Estimates, from a fitted model

Columns: ML-estimated optical dielectric constant; ML-estimated fundamental band gap [eV]; ML-estimated melting temperature [K]; ML-estimated Debye temperature [K]; ML-estimated highest optical phonon frequency [meV]
Cl1 F1 = 2.95 3.67 176 170 79.9
As4 Cd1 S11 = 6.2 2.27 652 210 56.9
CdSb2S4 = 8.7 1.79 852 190 41.0
Ge2Sb2Te4S = 32.2 0.65 780 190 28.7
As2 La1 Mg2 = 9.1 1.10 1865 330 34.5
Na2NiO6Ti2 (P21/c) = 4.07 2.44 1525 530 95.9
Ce3 In2 Mg9 N11 = 6.0 2.07 1804 510 82.0
Se4 Si1 Zn2 = 6.3 2.96 1315 260 52.0
Cu1 Ho2 O4 = 5.7 1.68 2051 380 73.3
Li₇.₈₄Na₀.₁₆ZrO₆ = 3.12 5.93 1540 720 83.4
Br3 Sn1 = 4.24 3.11 376 110 28.0
Cs1 O3 Ta1 = 3.85 3.86 1673 260 79.4
Ca7 Cr2 In2 P2 Sb6 = 11.8 0.48 1432 240 41.8
Sn0.65Pb0.35Se = 28.3 0.21 1137 190 7.72
K0.5Cs0.5Br = 2.48 6.90 908 140 13.6
Ge2 I11 Li3 = 4.88 1.67 538 130 35.9
Cr1 Se2 = 13.5 0.60 1322 250 34.7
Br2 Cd3 Cl24 Mg1 Na18 = 2.54 5.73 847 250 32.5
Br2 Ce2 Ge1 = 8.8 0.69 1395 180 25.3
AlH₈C₂N = 2.44 5.93 409 350 401
Dy1 Gd1 O7 Sn2 = 4.09 4.74 2150 480 93.7
SrPdF6 = 2.69 2.94 857 270 75.1
La1 Li1 O2 = 4.07 5.34 1942 410 70.0
Cl5 Ga3 (P2₁/c) = 3.32 4.52 418 160 49.3
Co1 O4 P1 Rb1 = 2.52 4.00 1237 340 139
SrLaGe2GaO8 = 3.16 4.84 1781 380 108
Fe2 O8 W3 = 5.7 1.10 1667 380 96.5
Al0.97Ga0.03As = 8.2 2.24 1831 390 47.1
P4WS8 = 7.1 1.88 724 210 72.8
Ga₀.₄B₀.₆N = 4.59 4.99 1722 930 136
Al1 S2 Tl1 = 6.0 2.74 1148 200 62.8
K3Al2I2Br7 = 2.86 4.76 568 120 49.6